Surrogate-model predictions

estimated HSE06 run on diamond cubic Si, F interstitial next to the Li interstitial finished: binding energy (positive if they attract) (F_i(+1) + Li_i(+1) → F_i–Li_i(+2)) = -0.14 eV
ML-HSE06 run on alpha-quartz SiO2, Mg_Si-Se_O pair finished: energy released by the reaction Mg_Si(0) + Se_O(0) → Mg_Si–Se_O(0) = 4.14 eV
estimated r2SCAN run on C, +1 state of Mo_int, diamond-cubic finished: hopping barrier for long-range diffusion = 3.08 eV
ML-predicted r2SCAN run on 4H-SiC, Ca on Si moving with a neighbouring V_Si [+2] finished: migration barrier = 4.95 eV
estimated HSE06 run on orthorhombic Si2N2O, nearest-neighbour pair of a single O vacancy and substitutional O on the N site finished: complex binding energy for total charge -2 = 0.57 eV
surrogate HSE06 run on Hf0.5Zr0.5O2 in hafnia's polar orthorhombic form, with Hf and Zr in alternate (001) planes, Y occupying one Zr site and N at a site normally held by O on neighbouring sites finished: binding energy (attraction positive) for N_O(-1) + Y_Zr(-1) → N_O–Y_Zr(-2) = -0.38 eV
ML-estimated HSE06 run on rutile GeO2, Al_Ge-C_O pair finished: fixed-charge binding energy (q = -2) = -1.03 eV
surrogate HSE06 run on h-BN (space group P63/mmc), Na at a B site paired with the N vacancy (remark: shallow levels aren't counted) finished: depth of the -1/-2 level below the CBM = 0.11 eV
ML-predicted HSE06 run on ceria (CeO2) (space group Fm-3m), C substituting for O as a nearest neighbour of a single As atom replacing O finished: energy gain upon As_O(-1) + C_O(-2) → As_O–C_O(-3) = 0.17 eV
estimated r2SCAN run on wurtzite AlN, Re_Al + V_Al complex carrying total charge -2 finished: hopping barrier for long-range diffusion = 2.84 eV
estimated HSE06 run on bixbyite Y2O3, 1NN complex of a single As atom replacing Y with F at an interstitial site (remark: shallow levels aren't counted) finished: ε(-1/-3) − E_V = 4.5 eV
surrogate r2SCAN run on In0.5Ga0.5As, with In and Ga in alternate (001) planes (the real alloy is mostly random), 0 state of mobile interstitial Ti finished: rate-limiting migration barrier = 0.84 eV
ML-estimated HSE06 run on monoclinic HfO2 (space group P21/c), complex of substitutional N on the O site and Re on the Hf sublattice at nearest-neighbour separation (remark: shallow levels aren't counted) finished: transition level above valence band (+6/+2) = 0.73 eV
surrogate r2SCAN run on LaAlO3 (space group R-3c), N migration by the interstitial mechanism, rhombohedral, charge +1 finished: migration energy = 1.63 eV
surrogate HSE06 run on wurtzite GaN (space group P63mc), Hf on Ga's site next to interstitial vanadium (V, which isn't a vacancy) finished: binding energy (positive if they attract) (Hf_Ga(+1) + vanadium_i(+2) → Hf_Ga–vanadium_i(+3)) = -0.79 eV
ML-HSE06 run on β-Ga2O3, Al on Ga's site next to P on O's site finished: neutral binding energy = -0.23 eV
surrogate HSE06 run on 2H-WSe2 (space group P63/mmc), S in place of one Se atom paired with a vacant W site finished: binding energy of the complex formed via S_Se(0) + v_W(-1) → S_Se–v_W(-1) = 0.35 eV
estimated HSE06 run on zinc-blende GaAs (space group F-43m), Cl_As-Zn_Ga pair finished: binding energy (positive if they attract) (Cl_As(+2) + Zn_Ga(-1) → Cl_As–Zn_Ga(+1)) = 1.01 eV
ML-estimated HSE06 run on cubic InP (space group F-43m), nearest-neighbor pair of oxygen substituting for phosphorus and a silver atom occupying an indium site finished: E_B (neutral) = 1.88 eV
ML-estimated HSE06 run on m-ZrO2, complex of the Cr_i defect and Cu at an interstitial site at nearest-neighbour separation (remark: shallow levels aren't counted) finished: +1/-1 level relative to the VBM = 4.52 eV
ML-estimated DFT-HSE06 run on α-SnO (space group P4/nmm), interstitial Li next to interstitial vanadium (V, which isn't a vacancy) (remark: shallow levels aren't counted) finished: transition level (3+/4+) above Ev = 0.2 eV
surrogate r2SCAN run on zinc-blende GaP, -1 state of the interstitial As atom finished: migration energy = 0.8 eV
ML-HSE06 run on α-Al2O3, complex of the Mn interstitial and O on the Al sublattice at nearest-neighbour separation finished: binding energy (positive if they attract) (O_Al(-4) + Mn_i(0) → O_Al–Mn_i(-4)) = 3.36 eV
ML-HSE06 run on ZrSiO4 (space group I41/amd), Ca on Si's site next to interstitial Si finished: binding energy for Ca_Si(-2) + Si_i(+2) → Ca_Si–Si_i(0) = 2.66 eV
ML-predicted HSE06 run on bulk 2H-MoS2, Si_Mo-Zn_Mo pair finished: neutral-state association energy = 0.68 eV
surrogate HSE06 run on hexagonal La2O3, N at a site normally held by O directly beside the Cr interstitial (remark: shallow levels aren't counted) finished: E_C − ε(+2/+1) = 3.13 eV
estimated HSE06 run on anatase TiO2 (space group I41/amd), extra Cl atom between lattice sites directly beside interstitial Cr finished: binding energy (positive if they attract) (Cl_i(+1) + Cr_i(+4) → Cl_i–Cr_i(+5)) = -0.04 eV
surrogate HSE06 run on zinc-blende GaSb (space group F-43m), nearest-neighbour pair of Zr at a site normally held by Ga and interstitial H (remark: shallow levels aren't counted) finished: transition level below conduction band (+2/0) = 0.66 eV
ML-HSE06 run on bixbyite Sc2O3, As on O's site next to Si on Sc's site finished: binding energy (attraction positive) for As_O(-1) + Si_Sc(+1) → As_O–Si_Sc(0) = 1.7 eV
ML-predicted r2SCAN run on ZnO (space group P63mc), Fe on interstitial sites in charge state +2, wurtzite finished: diffusion barrier = 0.72 eV
ML-estimated r2SCAN run on CoSi2 (space group Fm-3m), vacancy-mediated sodium diffusion, fluorite-type, on Co's site, paired with a vacancy of Co finished: rate-limiting migration barrier = 3 eV
surrogate HSE06 run on β-Si3N4, C occupying one N site next to the S_N substitutional defect finished: energy gain upon C_N(0) + S_N(+1) → C_N–S_N(+1) = 0.12 eV